Estimates for ideal, clean interfaces

According to ML-estimated r2SCAN+rVV10, K(110) on a scheelite-structured BaWO4(101) substrate (remark: this method failed a lab check: a work of adhesion's change between two substrates) has a work of separation of 0.63 J/m².

At the ML-estimated r2SCAN+rVV10 level, Cd(0001) (P63/mmc) on top of CdS(10-10) (P63mc) (remark: this method failed a lab check: work of separation) shows a work of separation of 0.61 J/m².